Estimated by a model fitted to DFT

P63/mmc ZrNi3(0001) on Pm-3m MgAu(111) was studied in ML-predicted r2SCAN+rVV10, where its work of separation equals 2.7 J/m².
Within ML-predicted r2SCAN+rVV10, Fm-3m Ag(111) on Pmmn Cu3Ge(100) is found to have a work of separation of 2.1 J/m².
Within ML-predicted r2SCAN+rVV10, Cd (0001)/K (100) is found to have a work of separation of 0.6 J/m².
Within ML-predicted r2SCAN+rVV10, LaCuO3 (10-14)/Pt (110) is found to have a work of separation of 2.4 J/m².
P6/mmm NbB2(11-20) on P63/mmc Ta4AlC3(0001) was studied in ML-predicted r2SCAN+rVV10, where its work of separation equals 4.8 J/m².
R-3m TlBiS2(10-11) on P4/mmm K2PtCl4(111) was studied in ML-predicted r2SCAN+rVV10, where its work of separation equals 0.4 J/m².
IrSi (011)/LiC (011) was studied in ML-predicted r2SCAN+rVV10 (remark: this method failed a lab check: work of separation), where its work of separation equals 1.5 J/m².
Within ML-predicted r2SCAN+rVV10, AuSn (0001)/RbCaF3 (100) (remark: this method failed a lab check: work of separation) is found to have a work of separation of 0.4 J/m².